# Neural-network predictions for materials that may not exist

FePtNiO4 in Imma was studied in ML-DFT (r2SCAN), where its net magnetization equals 0.001 Bohr magnetons per atom.